Task: estimate the ML-DFT (r2SCAN) result for intermetallic Ca$_4$MgZnIn$_2$ (space group R$\bar{3}$m).
Answer: heat of formation -0.38 eV/atom

Q: What does ML-DFT (r2SCAN) give for PrRh₂Zn₄ (space group P4₂/mnm)?
A: The heat of formation is -0.52 eV/atom.